ML-r2SCAN+rVV10 with HSE06 band edges gives the Cd (10$\bar{1}$0)–PtTe$_2$ monolayer interface (remark: this method failed a lab check) a Schottky barrier Φ$_n$ of 0.7 eV.
ML-r2SCAN+rVV10 with HSE06 band edges gives the NiSi$_2$ (111)–antimonene monolayer interface (remark: this method failed a lab check) a Schottky barrier Φ$_n$ of 0.9 eV.
ML-r2SCAN+rVV10 with HSE06 band edges predicts that the MoSi$_2$ (110)–TiS$_3$ monolayer interface (remark: this method failed a lab check) has a Schottky barrier Φ$_n$ of 0.2 eV.
ML-r2SCAN+rVV10 with HSE06 band edges gives the TaC (100)–BiOCl monolayer interface (remark: this method failed a lab check) a Schottky barrier Φ$_n$ of -0.5 eV.
ML-r2SCAN+rVV10 with HSE06 band edges predicts that the 1T-TaS$_2$–BiOI monolayer interface (remark: this method failed a lab check) has a Schottky barrier Φ$_n$ of 0.4 eV.
ML-r2SCAN+rVV10 with HSE06 band edges predicts that the Zn (0001)–PdS$_2$ monolayer interface (remark: this method failed a lab check) has a Schottky barrier Φ$_n$ of 0.5 eV.
ML-r2SCAN+rVV10 with HSE06 band edges predicts that the Ti$_2$CCl$_2$–BiOI monolayer interface (remark: this method failed a lab check) has a Schottky barrier Φ$_n$ of 0.0 eV.
ML-r2SCAN+rVV10 with HSE06 band edges predicts that monolayer Bi2Te3 on Pt(110) (remark: this method failed a lab check) has a Schottky barrier Φ$_n$ of -0.4 eV.
ML-r2SCAN+rVV10 with HSE06 band edges predicts that monolayer SnSe2 on NbSe2 (remark: this method failed a lab check) has a Schottky barrier Φ$_n$ of 0.6 eV.
ML-r2SCAN+rVV10 with HSE06 band edges predicts that the ZrC (100)–Bi$_2$Se$_3$ monolayer interface (remark: this method failed a lab check) has a Schottky barrier Φ$_n$ of -0.8 eV.
ML-r2SCAN+rVV10 with HSE06 band edges gives the RhTe$_2$–ZrNCl monolayer interface (remark: this method failed a lab check) a Schottky barrier Φ$_n$ of 0.5 eV.
ML-r2SCAN+rVV10 with HSE06 band edges predicts that the ZrSiSe–HfS$_2$ monolayer interface (remark: this method failed a lab check) has a Schottky barrier Φ$_n$ of 0.3 eV.
ML-r2SCAN+rVV10 with HSE06 band edges predicts that monolayer GeS on NiTe2 (remark: this method failed a lab check) has a Schottky barrier Φ$_n$ of 1.4 eV.
ML-r2SCAN+rVV10 with HSE06 band edges gives monolayer ZrS2 on Sb(0001) (remark: this method failed a lab check) a Schottky barrier Φ$_n$ of 0.3 eV.
ML-r2SCAN+rVV10 with HSE06 band edges gives the IrO$_2$ (110)–SnO monolayer interface (remark: this method failed a lab check) a Schottky barrier Φ$_n$ of 2.2 eV.
ML-r2SCAN+rVV10 with HSE06 band edges predicts that monolayer WS2 on Cu3Au(111) (remark: this method failed a lab check) has a Schottky barrier Φ$_n$ of 0.6 eV.
ML-r2SCAN+rVV10 with HSE06 band edges gives the VN (100)–MoTe$_2$ monolayer interface (remark: this method failed a lab check) a Schottky barrier Φ$_n$ of 0.3 eV.
ML-r2SCAN+rVV10 with HSE06 band edges predicts that monolayer SnSe2 on CoSi2(111) (remark: this method failed a lab check) has a Schottky barrier Φ$_n$ of 0.0 eV.
ML-r2SCAN+rVV10 with HSE06 band edges gives monolayer GaS on Cu(100) (remark: this method failed a lab check) a Schottky barrier Φ$_n$ of 0.6 eV.
ML-r2SCAN+rVV10 with HSE06 band edges gives the ZrSiTe–ZrS$_2$ monolayer interface (remark: this method failed a lab check) a Schottky barrier Φ$_n$ of 0.3 eV.
ML-r2SCAN+rVV10 with HSE06 band edges predicts that the NbC (100)–α-In$_2$Se$_3$ monolayer (octahedral In down) interface (remark: this method failed a lab check) has a Schottky barrier Φ$_n$ of -0.5 eV.
ML-r2SCAN+rVV10 with HSE06 band edges gives the NiAl (110)–PdS$_2$ monolayer interface (remark: this method failed a lab check) a Schottky barrier Φ$_n$ of 0.8 eV.
ML-r2SCAN+rVV10 with HSE06 band edges gives the Fe (110)–α-In$_2$Se$_3$ monolayer (tetrahedral In down) interface (remark: this method failed a lab check) a Schottky barrier Φ$_n$ of 0.4 eV.